entry: InGa(CuO₂)₂ (I4̄2d, No. 122) | ML-estimated c-axis lattice constant | 15.65 Å